ML-r2SCAN with HSE06 band edges gives Ti3Cu4 on 6H-SiC(000-1) (remark: this method failed a lab check) an electron barrier of 0.88 eV.